Estimates, from a fitted model

For each compound: ML-estimated static dielectric constant; ML-estimated formation enthalpy [eV per atom]; ML-estimated linear thermal expansion coefficient [10⁻⁶/K]; ML-estimated Debye temperature θ_D [K]; ML-estimated volume per atom [Å³]
Ba₃CaPdO₆: 14.7 -2.49 13.0 338 16.0
ZnO₀.₉₈S₀.₀₂: 8.3 -1.81 4.4 425 12.2
DySO4I: 7.7 -2.28 13.0 251 18.4
Ba5V2Sb2O15: 12.8 -2.75 11.1 325 15.7
NaGeBO4: 6.3 -2.32 12.1 528 11.3
Sr₂Li₈SnO₈: 11.0 -2.34 17.5 576 10.6
CaO2: 9.7 -2.26 16.7 556 12.2
LiNb₀.₁Ta₀.₉O₃: 44.5 -2.93 12.3 495 10.6